Surrogate-model predictions

ZB GaAs, single Cd atom replacing Ga in the first coordination shell of substitutional Cd on the Ga site / ML-predicted HSE06 / binding energy evaluated at mid-gap: -0.34 eV
bixbyite In2O3, I atom occupying an O site beside substitutional Cd on the In sublattice / ML-predicted HSE06 / binding energy of the pair in charge state 0: 0.89 eV
wurtzite AlN, Mn on Al's site next to Te on N's site / ML-predicted HSE06 (remark: shallow levels aren't counted) / depth of the +3/+2 level below the CBM: 5.37 eV
4H-SiC, interstitial Co next to interstitial Cu / estimated HSE06 / complex binding energy, Co_i(0) + Cu_i(+1) → Co_i–Cu_i(+1): 0.59 eV
polar orthorhombic HfO2, nearest-neighbour configuration of substitutional P on the Hf site and a single Mg atom replacing Hf / ML-estimated HSE06 (remark: shallow levels aren't counted) / ε(-3/-5) − E_V: 5.39 eV
alpha-GaN, Mn occupying one Ga site immediately neighbouring the Cl interstitial / surrogate HSE06 / binding energy (positive if they attract) (Mn_Ga(0) + Cl_i(+1) → Mn_Ga–Cl_i(+1)): 1 eV
α-Ge, C on Ge's site next to interstitial Ge / ML-predicted HSE06 / energy gain upon C_Ge(0) + Ge_i(0) → C_Ge–Ge_i(0): 1.18 eV
α-Al2O3, Be-on-Al substitution next to interstitial Na / estimated HSE06 / binding energy at E_F = the valence band's top: -0.14 eV
ZrO2 (P42/nmc), carbon migration by the interstitial mechanism, tetragonal, charge 0 / ML-predicted r2SCAN / migration barrier: 1.81 eV
β-Ga2O3, C on O's site next to interstitial C / surrogate HSE06 (remark: shallow levels aren't counted) / +6/+4 level, VBM-referenced: 1.19 eV
Si-I, Al on Si's site next to Pd on Si's site / estimated HSE06 / binding energy (positive if they attract) (Al_Si(-1) + Pd_Si(+2) → Al_Si–Pd_Si(+1)): 1.25 eV
Hf0.5Zr0.5O2 in hafnia's polar orthorhombic form, with Hf and Zr in alternate (001) planes, Re_Hf-V_O complex / ML-estimated HSE06 / stabilization energy of the pair in Re_Hf(-3) + v_O(-2) → Re_Hf–v_O(-5): 0.87 eV
YF3 (Pnma), 0 state of the Nb interstitial, orthorhombic / ML-HSE06 / migration energy: 1.25 eV
zinc-blende SiGe, complex of carbon at a silicon site and interstitial manganese, an ordered alloy / ML-estimated HSE06 / binding energy (positive if they attract) (C_Si(0) + Mn_i(0) → C_Si–Mn_i(0)): 0.37 eV
SiO2 (P3221), diffusing Lu interstitials [+3], α-quartz / estimated r2SCAN / migration enthalpy: 0.79 eV
Cu2O, W interstitial in charge state 0, cuprite / estimated HSE06 / long-range migration barrier: 1.31 eV
ordered crystalline GaInO4Zn, vanadium diffusing interstitially, 4+ charge state / ML-estimated r2SCAN / migration barrier: 1.47 eV
tetragonal SnO (P4/nmm, no. 129), vanadium interstitial migration, charge state 0 / ML-r²SCAN / migration barrier: 1.02 eV
wurtzite ZnO, P-on-O substitution paired with the Cl-on-O substitution at nearest-neighbour distance / ML-HSE06 / binding energy (positive if they attract) (between neutral defects): 1.54 eV
GaSb, Ge interstitial with charge 0, zinc-blende / surrogate r2SCAN / diffusion barrier: 0.62 eV
anatase TiO2, K substituting for Ti paired with a Mg atom occupying a Ti site / estimated HSE06 (remark: shallow levels aren't counted) / thermodynamic +1/0 level above the valence band: 1.16 eV
CaF2, N_F + V_F complex with charge -1, fluorite-type / estimated HSE06 / diffusion barrier: 1.45 eV
CuAu-I ordered In₀.₅Ga₀.₅As, defect pair of Be on the Ga site and interstitial vanadium, ordered alloy phase / estimated HSE06 (remark: shallow levels aren't counted) / (+1/0) donor level below the conduction band: 0.01 eV
rhombohedral LaAlO3 (R-3c), nearest-neighbour configuration of substitutional F on the O site and a single Re atom replacing Al / ML-predicted HSE06 / fixed-charge binding energy (q = +4): -0.53 eV